LuOs2SiC (space group Cmcm), (010) surface by ML-DFT (r2SCAN) -> work function 3.9 eV